Machine-learning estimates, not calculations

Compound  Theory  Remark  Result
TiSi2(021) (Cmcm) on an orthorhombic Ni2Ge(001) substrate  ML-estimated r2SCAN+rVV10  -  work of separation (WoS) 3.85 J/m^2
cubic LaZn(100) on an orthorhombic CsO(011) substrate  ML-estimated r2SCAN+rVV10  this method failed a lab check: work of separation  work of separation (WoS) 0.3 J/m^2
β-Mn-type Mo3Al2C(100) on a cubic Ag2O(110) substrate  ML-estimated r2SCAN+rVV10  this method failed a lab check: work of separation  work of separation (WoS) 3.46 J/m^2
fluorite-type DyH2(110) on a zinc-blende ZnTe(110) substrate  ML-estimated r2SCAN+rVV10  this method failed a lab check: work of separation  work of separation (WoS) 0.96 J/m^2
cubic YH2(111) on a TiSi2(021) (Cmcm) substrate  ML-estimated r2SCAN+rVV10  -  work of separation (WoS) 1.87 J/m^2
Pm-3m YPt3(110) on Pm-3m TbZn(110)  ML-estimated r2SCAN+rVV10  -  work of separation (WoS) 4.2 J/m^2
cubic PbS(111) on a rhombohedral Sb2Te3(0001) substrate  ML-estimated r2SCAN+rVV10  -  work of separation (WoS) 0.31 J/m^2
L12 CuAu3(110) on a tetragonal MoO2(100) substrate  ML-estimated r2SCAN+rVV10  -  work of separation (WoS) 1.11 J/m^2
Cmcm Nb2B3(010) on I4/mmm WSi2(101)  ML-estimated r2SCAN+rVV10  -  work of separation (WoS) 4.36 J/m^2
hexagonal WN(0001) on a rhombohedral AlF3(01-12) substrate  ML-estimated r2SCAN+rVV10  this method failed a lab check: work of separation  work of separation (WoS) 0.61 J/m^2
Fd-3m MgCu2(100) on P63/mmc Cd(10-11)  ML-estimated r2SCAN+rVV10  -  work of separation (WoS) 2.21 J/m^2
Fd-3m LuRh2(111) on Pbcn V2C(010)  ML-estimated r2SCAN+rVV10  -  work of separation (WoS) 4.83 J/m^2
α-Ta(100) on a rhombohedral B(01-12) substrate  ML-estimated r2SCAN+rVV10  this method failed a lab check: work of separation  work of separation (WoS) 4.39 J/m^2
tetragonal MoSi2(001) on a tetragonal FePd(001) substrate  ML-estimated r2SCAN+rVV10  -  work of separation (WoS) 4.26 J/m^2
Mg(0001) on NiSi2(110) (fluorite structure)  ML-estimated r2SCAN+rVV10  this method has passed no lab check, and failed one on pairs that react  interfacial cleavage energy 1.79 J/m^2
fcc Pb(111) on a L12 VRh3(111) substrate  ML-estimated r2SCAN+rVV10  -  work of separation (WoS) 2.6 J/m^2
tetragonal TiAlN2(001) [rock salt (100)] on a cubic NaBr(100) substrate  ML-estimated r2SCAN+rVV10  this method failed a lab check: work of separation  work of separation (WoS) 0.64 J/m^2
I4/mmm HfH2(101) on P4/mmm Sr2Nb5O9(001)  ML-estimated r2SCAN+rVV10  -  work of separation (WoS) 1.55 J/m^2
hexagonal Ru(10-10) on a rock-salt CdO(100) substrate  ML-estimated r2SCAN+rVV10  this method failed a lab check: work of separation  work of separation (WoS) 1.88 J/m^2
P6/mmm VB2(10-11) on P63/mmc Pt2Si3(10-10)  ML-estimated r2SCAN+rVV10  -  work of separation (WoS) 2.28 J/m^2
trigonal MgCl2(0001) on a trigonal GaPO4(0001) substrate  ML-estimated r2SCAN+rVV10  -  work of separation (WoS) 0.18 J/m^2
rhombohedral Y2C(0001) on a cubic Rb2O(111) substrate  ML-estimated r2SCAN+rVV10  this method failed a lab check: work of separation  work of separation (WoS) 0.3 J/m^2
rhombohedral PdCoO2(01-12) on a tetragonal ZnSiAs2(101) substrate  ML-estimated r2SCAN+rVV10  this method failed a lab check: work of separation  work of separation (WoS) 0.72 J/m^2
pyrite-type CuS2(110) on a L12 NbIr3(110) substrate  ML-estimated r2SCAN+rVV10  -  work of separation (WoS) 4.06 J/m^2